Estimated by a model fitted to DFT

β-Ga2O3, Mo on the Ga site paired with Si on the Ga site by surrogate HSE06 (remark: shallow levels aren't counted) -> +2/+1 charge-state transition energy above the VBM 2.81 eV
monoclinic HfO2, nearest-neighbour pair of substitutional F on the O site and Na substituting for Hf by surrogate HSE06 (remark: shallow levels aren't counted) -> ε(+2/+1) referenced to the valence band edge 0.29 eV
zircon-type ZrSiO4, 1NN complex of the Li-on-Zr substitution with the N-on-O substitution by ML-HSE06 (remark: shallow levels aren't counted) -> ε(+4/+2) − E_V 1.11 eV
zinc-blende InP (F-43m), B_In-V_P pair by ML-HSE06 (remark: shallow levels aren't counted) -> transition level for +1/0 relative to the VBM 1.27 eV
zinc-blende GaP, Nb_Ga substitutional defect in the first coordination shell of a vacancy on the P sublattice by ML-HSE06 (remark: shallow levels aren't counted) -> +1/0 charge-state transition energy above the VBM 0.88 eV
cubic GaAs, Mo_Ga-Mo_Ga complex by ML-predicted HSE06 (remark: shallow levels aren't counted) -> +1/0 charge-state transition energy above the VBM 0.59 eV
rhombohedral LaAlO3 (R-3c), Sr atom occupying a La site paired with a Zn_Al substitution by estimated HSE06 (remark: shallow levels aren't counted) -> ε(+1/0) referenced to the valence band edge 0.26 eV
3C-SiC (F-43m), Au_Si substitution next to substitutional beryllium on the silicon sublattice by ML-estimated HSE06 (remark: shallow levels aren't counted) -> E(+1/0) − E_VBM 0.03 eV
InGaZnO4 (P2/m), Ti_Zn-V_O pair, an ordered alloy by ML-estimated HSE06 (remark: shallow levels aren't counted) -> transition level above valence band (+4/+2) 2.04 eV
hexagonal lanthanum(III) oxide (No. 164), N on the O site paired with a vanadium interstitial by ML-HSE06 (remark: shallow levels aren't counted) -> transition level above valence band (+5/+4) 1.28 eV
2H-WS2 (P63/mmc), nearest-neighbour pair of Y substituting for W and a single Zr atom replacing W by surrogate HSE06 (remark: shallow levels aren't counted) -> transition level above valence band (-1/-2) 0.64 eV
zinc-blende CdTe, nearest-neighbour pair of Si at a site normally held by Cd and an empty Te lattice site by ML-HSE06 (remark: shallow levels aren't counted) -> E(+2/0) − E_VBM 1.14 eV
diamond, complex of an extra K atom between lattice sites and one As atom in place of a host C atom at nearest-neighbour separation by ML-predicted HSE06 (remark: shallow levels aren't counted) -> position of the +2/+1 level above the VBM 3.52 eV
wurtzite GaN, complex of a F atom occupying a N site and substitutional S on the N sublattice by surrogate HSE06 (remark: shallow levels aren't counted) -> location of ε(+3/+1) above the valence band edge 1.94 eV
wurtzite ZnO (P63mc), N on O's site next to S on O's site by ML-HSE06 (remark: shallow levels aren't counted) -> thermodynamic charge transition level (0/-1) from the valence band 1.61 eV
monoclinic ZrO2 (P21/c), nearest-neighbor pair of a Li interstitial and a missing Zr atom by surrogate HSE06 (remark: shallow levels aren't counted) -> transition level above valence band (-1/-3) 1.74 eV
zircon-type HfSiO4, nearest-neighbour configuration of one As atom in place of a host Hf atom and Al at a site normally held by Si by ML-estimated HSE06 (remark: shallow levels aren't counted) -> thermodynamic charge transition level (0/-2) from the valence band 4.06 eV
anatase TiO2, Be substituting for Ti next to substitutional C on the O sublattice by ML-estimated HSE06 (remark: shallow levels aren't counted) -> (+4/+2) level measured from the valence band maximum 2.71 eV
bixbyite Y2O3, nearest-neighbor pair of substitutional Na on the Y sublattice and substitutional Hf on the Y sublattice by ML-estimated HSE06 (remark: shallow levels aren't counted) -> location of ε(0/-1) above the valence band edge 0.82 eV
HfZrO4 (Pc), single In atom replacing Hf directly beside C substituting for Zr, an ordered alloy by estimated HSE06 (remark: shallow levels aren't counted) -> position of the +2/+1 level above the VBM 0.68 eV
bulk 2H-MoS2, one Sn atom in place of a host Mo atom and Sc occupying one Mo site side by side by estimated HSE06 (remark: shallow levels aren't counted) -> -1/-2 level, VBM-referenced 0.49 eV
wurtzite BeO (P63mc), C_Be-H_i pair by ML-predicted HSE06 (remark: shallow levels aren't counted) -> transition level above valence band (+1/-1) 6.15 eV
2H-WSe2 (P63/mmc), Sn substituting for W and the P-on-Se substitution on neighbouring sites by ML-predicted HSE06 (remark: shallow levels aren't counted) -> location of ε(-2/-3) above the valence band edge 1.27 eV
α-quartz SiO2, substitutional F impurity at the O site neighboring a vanadium interstitial by ML-predicted HSE06 (remark: shallow levels aren't counted) -> transition level above valence band (+2/+1) 2.59 eV